Gd1 Sn2 [Cmcm] by ML-DFT-r2SCAN → elastic modulus c<sub>11</sub> 113 GPa
Ba3 Ga2 O14 Si4 [P321] by ML-DFT-r2SCAN → elastic modulus c<sub>11</sub> 186 GPa
SrNi2Al9 [P6/mmm] by ML-DFT-r2SCAN → elastic modulus c<sub>11</sub> 151 GPa
La4Ho10Ga2CuRh7 [P3m1] by ML-DFT-r2SCAN → elastic modulus c<sub>11</sub> 107 GPa